ML estimates (not simulated directly):

trigonal BaSb₂Sr₂ [#164], temp. 300 K; ML-r²SCAN+rVV10; frequency below which heat is carried (50%): 33 cm-1